Predictions of a model fitted to DFT for known or invented materials (not simulated directly):

| formula | functional | remark | electron barrier height [eV] |
|---|---|---|---|
| GaAs with an amorphous In0.7Mg0.3O0.82N0.35 overlayer | ML-r2SCAN with hybrid band edges | a learned potential made the glass; this method failed a lab check | -1.0 |
| amorphous Lu0.9Ta0.1O1.6 on 4H-SiC | ML-r2SCAN with hybrid band edges | a learned potential made the glass; this method failed a lab check | 0.2 |
| 1L-MoTe2 with an amorphous Mg0.9Ge0.1O1.1 overlayer | ML-r2SCAN with hybrid band edges | a learned potential made the glass; this method failed a lab check | 2.2 |
| GaN with an amorphous Si0.7Er0.3O1.85 overlayer | ML-r2SCAN with hybrid band edges | a learned potential made the glass; this method failed a lab check; 4f levels left out | 3.3 |
| GaN with an amorphous Ho0.6Hf0.4O1.7 overlayer | ML-r2SCAN with hybrid band edges | a learned potential made the glass; this method failed a lab check; 4f levels left out | 1.6 |
| 1L-MoS2 with an amorphous Zn0.9Ta0.1O1.15 overlayer | ML-r2SCAN with hybrid band edges | a learned potential made the glass; this method failed a lab check | 0.8 |
| amorphous Al2O3 on In2AsP | ML-r2SCAN with hybrid band edges | a learned potential made the glass; this method failed a lab check | 3.2 |
| 4H-SiC with an amorphous Ta0.9B0.1O2.4 overlayer | ML-r2SCAN with hybrid band edges | a learned potential made the glass; this method failed a lab check | 0.4 |
| 4H-SiC with an amorphous Tm2O3 overlayer | ML-r2SCAN with hybrid band edges | a learned potential made the glass; this method failed a lab check; 4f levels left out | -0.1 |
| amorphous Ta0.6Be0.4O1.9 on 4H-SiC | ML-r2SCAN with hybrid band edges | a learned potential made the glass; this method failed a lab check | 0.5 |
| 1L-MoS2 with an amorphous TixHf1−xO2 (x = 0.6) overlayer | ML-r2SCAN with hybrid band edges | a learned potential made the glass; this method failed a lab check | 0.9 |
| 4H-SiC with an amorphous B0.7La0.3S1.5 overlayer | ML-r2SCAN with hybrid band edges | a learned potential made the glass; this method failed a lab check | 1.2 |
| GaSb with an amorphous B0.5Ga0.5O0.91N0.39 overlayer | ML-r2SCAN with hybrid band edges | a learned potential made the glass; this method failed a lab check | 1.8 |
| amorphous Hf0.6Sc0.4O1.8 on GaN | ML-r2SCAN with hybrid band edges | a learned potential made the glass; this method failed a lab check | 1.8 |
| AlGaAs2 with an amorphous Ga0.6P0.4O1.16N0.5 overlayer | ML-r2SCAN with hybrid band edges | a learned potential made the glass; this method failed a lab check | 0.7 |
| GaSb with an amorphous SixTi1−xO2 (x = 0.6) overlayer | ML-r2SCAN with hybrid band edges | a learned potential made the glass; this method failed a lab check | 1.8 |
| 3C-SiC with an amorphous Be0.8Al0.2O1.1 overlayer | ML-r2SCAN with hybrid band edges | a learned potential made the glass; this method failed a lab check | 3.6 |
| 4H-SiC with an amorphous Zn0.7Ga0.3O1.15 overlayer | ML-r2SCAN with hybrid band edges | a learned potential made the glass; this method failed a lab check | -1.6 |
| GaN with an amorphous Al0.6Sm0.4O1.5 overlayer | ML-r2SCAN with hybrid band edges | a learned potential made the glass; this method failed a lab check; 4f levels left out | 2.0 |
| GaN with an amorphous Nb0.6In0.4O2.1 overlayer | ML-r2SCAN with hybrid band edges | a learned potential made the glass; this method failed a lab check | 0.5 |
| Ge7Sn with an amorphous Ac0.5Ti0.5O1.5N0.17 overlayer | ML-r2SCAN with hybrid band edges | a learned potential made the glass; this method failed a lab check | 2.5 |
| amorphous Si0.6Mg0.4O1.6 on 4H-SiC | ML-r2SCAN with hybrid band edges | a learned potential made the glass; this method failed a lab check | 2.1 |
| GaN with an amorphous Si0.9Dy0.1O1.95 overlayer | ML-r2SCAN with hybrid band edges | a learned potential made the glass; this method failed a lab check; 4f levels left out | 3.8 |
| InGaAs2 with an amorphous Si0.9Al0.1N1.3 overlayer | ML-r2SCAN with hybrid band edges | a learned potential made the glass; this method failed a lab check | 2.7 |